At the ML-r2SCAN+rVV10 level, rhombohedral Al₂O₃(011̄2) with a monoclinic MoTe₂(001) overlayer (remark: this method failed a lab check) shows a work of separation W_sep of 0.41 J/m^2.

At the ML-r2SCAN+rVV10 level, Im-3m Ta(110) on P4/mmm TiAlN2(001) [rock salt (100)] (remark: this method failed a lab check) shows a work of separation W_sep of 3.10 J/m^2.

According to ML-r2SCAN+rVV10, BaSnO₃(100) with a RuSi(100) overlayer (remark: this method failed a lab check) has a work of separation W_sep of 2.26 J/m^2.

According to ML-r2SCAN+rVV10, Cmcm HfSi2(010) on P63/mmc BN(0001) (remark: this method failed a lab check) has a work of separation W_sep of 0.57 J/m^2.

According to ML-r2SCAN+rVV10, ZrGeO₄(001) with a Ti₅Se₄(110) overlayer (remark: this method failed a lab check) has a work of separation W_sep of 0.96 J/m^2.

According to ML-r2SCAN+rVV10, SiSe₂(100) with a SrP(101̄0) overlayer (remark: this method failed a lab check) has a work of separation W_sep of 0.55 J/m^2.

According to ML-r2SCAN+rVV10, WC(101̄1) with a KTaO₃(110) overlayer (remark: this method failed a lab check) has a work of separation W_sep of 2.00 J/m^2.

According to ML-r2SCAN+rVV10, Na₃OCl(100) with a LiAlGe(110) overlayer (remark: this method failed a lab check) has a work of separation W_sep of 1.40 J/m^2.

At the ML-r2SCAN+rVV10 level, MgF₂(110) with a monoclinic MoO₂(101̄) overlayer (remark: this method failed a lab check) shows a work of separation W_sep of 1.09 J/m^2.

According to ML-r2SCAN+rVV10, P63/mmc Cr2AlC(0001) on P4/nmm LaSF(001) (remark: this method failed a lab check) has a work of separation W_sep of 2.32 J/m^2.

According to ML-r2SCAN+rVV10, TaON(111̄) with an Ag₂BaSnS₄(001) overlayer (remark: this method failed a lab check) has a work of separation W_sep of 0.68 J/m^2.

At the ML-r2SCAN+rVV10 level, P63/mmc MoSe2(0001) on Pnma Sr2Sn(100) (remark: this method failed a lab check) shows a work of separation W_sep of 0.65 J/m^2.